Surrogate-model predictions

ML-estimated r2SCAN+rVV10 run on BN(0001) (layered boron nitride type) with a Tl(0001) overlayer (remark: this method failed its lab check) finished: separation work = 0.4 J/m2